Calculated results with some random noise added

formula & space group & system & theory & remark & result \\
\hline
4H-SiC & P63mc & F on C's site next to vanadium (V, which isn't a vacancy) on Si's site & approximate HSE & F_C–vanadium_Si(+4) may not be converged & (4+/3+) level's depth below the conduction band minimum 3.19 eV \\
monoclinic HfO2 & P21/c & Y on Hf's site next to interstitial F & approximate HSE & the host may rearrange around Y_Hf–F_i(-1); Y_Hf–F_i can rearrange into a lower defect & (1-/2-) level relative to the valence band maximum 1.72 eV \\